Compound, Theory, Remark, Estimated electronic band gap taking tail states into account [eV]
a-Si23.8Y15.9O38N22.3, ML-r²SCAN, a learned potential made the glass, 3.52